Machine-learning estimates, not calculations

Formula, System, Theory, Binding energy of the complex for (V_N–Ga_i)⁺ formed from V_N⁰ + Ga_i⁺ (positive = bound) [eV]
GaN, Ga_i-V_N, ML-estimated hybrid DFT (HSE06), 2.79